These calculated values have been blurred a little, so none is exact

wurtzite GaN, Fe replacing a Ga atom paired with the Ga vacancy / approximate HSE06 / pair binding energy at total charge -3: 0.25 eV
beta-Ga2O3, Ga_i defect paired with the N_O substitutional defect at nearest-neighbour distance / approximate HSE06 (remark: N_O–Ga_i(+4) may not be converged) / fixed-charge binding energy for N_O(+1) + Ga_i(+3) → N_O–Ga_i(+4): -0.38 eV